Estimates, from a fitted model

For each compound: ML-estimated band gap [eV]; ML-estimated atomic volume [Å^3]; ML-estimated polycrystalline bulk modulus [GPa]; ML-estimated thermal conductivity κ [W/(cm K)]; ML-estimated Youngs modulus [GPa]
yttrium hafnium titanium oxide (YHf0.2Ti0.8O3), 1.36 11.86 160 0.027 194
tin lead iron sulfide (SnPb0.25Fe0.75S3), 0.93 21.2 47 0.011 67
Na2Ag3As3S7, 2.18 22.0 28 0.0059 32.0
Nd2HfSe0.2S4.8, 1.64 21.2 80 0.011 104
Li2S0.8O0.2, 4.47 13.75 45 0.066 86
Sr2Sb4Se7S, 1.20 27.8 31 0.0062 40.3
Ta6V0.98P0.02Sb3O25, 3.52 13.52 130 0.026 176
RbPPb0.2Ba0.8S4, 3.10 27.8 21 0.0064 27.4